Approximate values from a learned model for real and hypothetical materials (not first-principles results).

We ran ML-r2SCAN on Cs8Mg8Pd7Pt [I4/mcm] and found that its intrinsic resistivity at 300 K is 48 μΩ-cm.
When La5Co2B6 [R-3m] is calculated with ML-PBEsol, the intrinsic resistivity at 300 K is 70 μΩ-cm.
We ran ML-PBEsol with spin–orbit coupling on RuIr$_{2}$Cu [P4/mmm] and found that its intrinsic resistivity at 300 K is 11.6 μΩ-cm.
We ran ML-r2SCAN on GaAl$_{3}$B$_{5}$ [P-3m1] and found that its intrinsic resistivity at 300 K is 7.1 μΩ-cm.
We ran ML-r2SCAN on La$_{5}$ZnTe$_{4}$ [C2] and found that its intrinsic resistivity at 300 K is 75 μΩ-cm.
We ran ML-r2SCAN on Hf2Mg3Be [P63/mmc] and found that its intrinsic resistivity at 300 K is 41.5 μΩ-cm.
When LiPd6Sb [I4/mmm] is calculated with ML-r2SCAN, the intrinsic resistivity at 300 K is 8.5 μΩ-cm.
We ran ML-r2SCAN on ScWMo$_{4}$ [C2/m] and found that its intrinsic resistivity at 300 K is 12.6 μΩ-cm.
We ran ML-r2SCAN on TcMnOs$_{6}$ [Pm-3] and found that its intrinsic resistivity at 300 K is 20.9 μΩ-cm.
When Ca$_{3}$GdRh$_{6}$ [Pmma] is calculated with ML-r2SCAN, the intrinsic resistivity at 300 K is 41.3 μΩ-cm.
When Hf10Sn3Ge2C5 [P-3m1] is calculated with ML-PBEsol with spin–orbit coupling, the intrinsic resistivity at 300 K is 19.2 μΩ-cm.
We ran ML-PBEsol with spin–orbit coupling on Ti$_{2}$Zn$_{4}$Fe$_{3}$Hg$_{3}$ [P4mm] and found that its intrinsic resistivity at 300 K is 39.8 μΩ-cm.